ErMg2Zn2Hg4PSe12 (#160) by ML-r²SCAN+rVV10 => mean lattice thermal conductivity with one isotope of each element at 300 K by the Boltzmann equation in r2SCAN 0.63 W/(m K)